At the ML-r²SCAN level, a-Ta0.58Ti0.31Hf0.11Ox (remark: a learned potential made the glass) shows an ε(0) of 21.3.
According to ML-r²SCAN, a-La0.61Ti0.3Mg0.09Ox (remark: a learned potential made the glass) has an ε(0) of 23.8.
At the ML-r²SCAN level, a-Si0.64P0.36Ox (remark: a learned potential made the glass) shows an ε(0) of 4.20.
At the ML-r²SCAN level, amorphous In58Al42 oxide (remark: a learned potential made the glass) shows an ε(0) of 12.9.
According to ML-r²SCAN, a-Mg-Si-O-N (cation ratio Mg:Si = 60:40, N/(N+O) = 0.43) (remark: a learned potential made the glass) has an ε(0) of 9.6.
According to ML-r²SCAN, a-P-Zr-B-O-N (cation ratio P:Zr:B = 81:16:3, N/(N+O) = 0.12) (remark: a learned potential made the glass) has an ε(0) of 6.49.
According to ML-r²SCAN, a-Ga–Ge–Te (3 at.% Ga, 28 at.% Ge and 69 at.% Te) (remark: a learned potential made the glass) has an ε(0) of 26.8.
According to ML-r²SCAN, amorphous Hf68Si17Zr12Al3 oxide (remark: a learned potential made the glass) has an ε(0) of 16.0.
At the ML-r²SCAN level, a-Si-B-La-O-N (cation ratio Si:B:La = 91:7:2, N/(N+O) = 0.67) (remark: a learned potential made the glass) shows an ε(0) of 7.37.
At the ML-r²SCAN level, a-Sc–Ge–As–Se (10 at.% Sc, 33 at.% Ge, 11 at.% As and 46 at.% Se) (remark: a learned potential made the glass) shows an ε(0) of 16.3.
At the ML-r²SCAN level, amorphous Al86Sn8Ti6 oxide (remark: a learned potential made the glass) shows an ε(0) of 9.9.
According to ML-r²SCAN, amorphous zirconium silicon germanium oxide (Si/(Zr+Si+Ge) = 0.28, Ge/(Zr+Si+Ge) = 0.16) (remark: a learned potential made the glass) has an ε(0) of 13.1.
At the ML-r²SCAN level, a-Ba0.48B0.26Zn0.26Ox (remark: a learned potential made the glass) shows an ε(0) of 12.7.
At the ML-r²SCAN level, amorphous Zr57Ni43 oxide (remark: a learned potential made the glass) shows an ε(0) of 20.5.
At the ML-r²SCAN level, a-In–Te–Se (58 at.% In, 16 at.% Te and 26 at.% Se) (remark: a learned potential made the glass) shows an ε(0) of 29.3.
At the ML-r²SCAN level, a-Sr–As–Se (41 at.% Sr, 19 at.% As and 40 at.% Se) (remark: a learned potential made the glass) shows an ε(0) of 14.9.
At the ML-r²SCAN level, amorphous Ge63Y22Ba15 oxide (remark: a learned potential made the glass) shows an ε(0) of 10.9.
According to ML-r²SCAN, amorphous Ca56Cu42Ba2 oxynitride with 44% N (remark: a learned potential made the glass) has an ε(0) of 15.2.
At the ML-r²SCAN level, a-Sn0.55Nb0.37Ge0.08Ox (remark: a learned potential made the glass) shows an ε(0) of 16.0.
At the ML-r²SCAN level, a-Y0.66Nb0.34Ox (remark: a learned potential made the glass) shows an ε(0) of 21.1.
According to ML-r²SCAN, a-NbLaOx (Nb:La = 97:3) (remark: a learned potential made the glass) has an ε(0) of 24.6.
According to ML-r²SCAN, amorphous Al81N19 at 2.463 g/cm³ (remark: a learned potential made the glass) has an ε(0) of 15.3.
At the ML-r²SCAN level, amorphous Sn47Zn29Sr24 oxide (remark: a learned potential made the glass) shows an ε(0) of 13.9.
At the ML-r²SCAN level, amorphous In54N35Hf11 oxide (remark: a learned potential made the glass) shows an ε(0) of 14.1.